Surrogate-model predictions

HfO2 (space group Pca21), Ca replacing a Hf atom next to substitutional Mg on the Hf sublattice; estimated HSE06; E_B (neutral) 1.32 eV